ML estimates.

| compound | space group | functional | total (electronic + ionic) dielectric constant |
|---|---|---|---|
| NaNbO$_2$ | P6$_3$/mmc, no. 194 | ML-DFT-r2SCAN | 11.1 |
| GeAu$_8$Se$_6$S$_9$ | P1, no. 1 | ML-r2SCAN and r2SCAN+rVV10 | 9.7 |
| TiPo$_3$Te$_8$ | Ia-3, no. 206 | ML-DFT-HSE06 | 67 |
| NaLuP2S6 | P-1 | ML-DFT-r2SCAN | 10.1 |
| Sr$_4$Fe$_6$O$_{12}$Se | I-43m, no. 217 | ML-DFT-r2SCAN | 12.6 |
| CsAl$_2$(AsO$_4$)$_2$(OH)·4H$_2$O | Pba2, no. 32 | ML-r2SCAN and r2SCAN+rVV10 | 6.28 |
| RuGdO$_2$N | P3, no. 143 | ML-r2SCANh | 23.8 |
| Li2TlZn3Co6Bi3S18 | P-1 | ML-DFT-r2SCAN | 24.2 |